# Values estimated by a neural network for real and hypothetical materials (not first-principles results)

compound  space group  method  ΔHf [eV/atom]
HgICl4  P-1  ML-r2SCAN+rVV10  -0.53